Machine-learning estimates, not calculations

compound, theory, work of separation [J/m2]
GST124(0001) (R3̄m)/rubidium iodide (100) (Fm3̄m) interface, surrogate r²SCAN+rVV10, 0.21